compound  symmetry  case  functional  remark  result
rhombohedral Al2 Cr3 Li1 O8  No. 166  -  ML-r2SCAN  -  ΔEf -2.79 eV atom⁻¹
hexagonal Al2 Ga1 Ge1 Se6  No. 173  at 300 K  ML-r²SCAN+rVV10  -  isotope-pure lattice thermal conductivity (LTC) 2.16 W/m·K
interface between crystalline Nb3HfC4 and ZrO2  -  -  ML-r2SCAN  a learned potential made the glass; this method failed a lab check  effective work function (EWF) 4.00 eV
monoclinic Cu2 Se3 Si1  No. 9  antimony dopant on a silicon site (SbSi)  ML-HSE06  further charges may be stable  (0/1+) charge transition level above the VBM 0.36 eV
triclinic Al21 S10 Te20 (10-1) surface  No. 2  -  an ML model of the study of adsorption in HSE06 (starting from r²SCAN's structures)  -  energy of hydrogen adsorption with the Heyd–Scuseria–Ernzerhof (HSE06) functional -0.44 eV
CaTiO3  C2221  -  ML-r2SCAN  -  electron effective mass 0.94 m₀
Cu5Ni2Pt2Rh5  P-1  -  ML-r2SCAN  -  ωp 3.57 eV
orthorhombic Mo2 S5 Sc4 Se5  No. 62  -  ML-r2SCAN  -  ΔEf -1.54 eV atom⁻¹
orthorhombic Br4 Cs1 Tl3  No. 65  -  ML-r²SCAN+rVV10  -  elastic shear modulus 6.6 GPa
tetragonal ordered Mg0.5Zn0.5S  No. 122  -  ML-r²SCAN, quasi-harmonic to first order  -  r2SCAN-calculated average linear thermal expansivity at T = 300 K 6.1 ppm/°C
NaSrAs3O9  P-1  (111) surface, from the bulk band edges  ML-r2SCAN  -  ionization energy 7.87 eV
orthorhombic ordered MgTe0.75S0.25  No. 31  lithium dopant on a magnesium site (LiMg)  ML-DD-RSH-CAM  further charges may be stable  (1−/0) charge transition level above the VBM 0.90 eV
BiSbO3S  P-1  temperature: 300  ML-r²SCAN+rVV10  -  average LTC at 300 K excluding isotope scattering, from r2SCAN Boltzmann transport calculations 1.68 W/m·K
triclinic O6 Sc2 V1 Zn1  No. 1  -  ML-r²SCAN+U  -  mean linear CTE at 300 K 7.8 ppm/°C
hexagonal Ca1 Se1 (10-10) surface  No. 186  -  ML-r²SCAN+rVV10  -  ionization energy 5.42 eV
amorphous 35.1Ta2O5–32.4HfO2–28.4TiO2–4.1GeO2 (mol%)  -  -  ML-r²SCAN with HSE06's shift  a learned potential made the glass; this method failed a lab check  estimated Tauc band gap 4.43 eV
CuZnAuSiSe2S2  P21  (100) surface  an ML model of the study of adsorption in HSE06 (starting from r²SCAN's structures)  -  E_ads of OH (HSE06) 1.10 eV
rhombohedral F6 In1 Ru1  No. 166  -  ML-HSE06  -  estimated band-gap energy 2.77 eV
Au(111) on KBr(001) (rock salt structure)  -  -  ML-r²SCAN+rVV10 with HSE06 band edges  -  n-type barrier height 3.19 eV
P63/mmc InSe(0001) on Immm Sr2PdO3(101)  -  -  ML-r²SCAN+rVV10 with HSE06 band edges  -  VBO (InSe − Sr2PdO3) -0.62 eV
monoclinic Fe2 Ga4 Sn1 Sr16 Zr2  No. 6  -  ML-r2SCAN  -  ωp 1.04 eV
monoclinic P64 V15 W1  No. 5  -  ML-r2SCAN  -  total (electronic + ionic) dielectric constant 18.2
monoclinic Li1 Np2 S8 Sb1  No. 8  -  ML-r²SCAN+rVV10  -  effective hole mass 2.47 m₀
rhombohedral K2 O6 Sb1 Ta1  No. 146  -  ML-HSE06  -  high-frequency dielectric constant ε∞ 3.22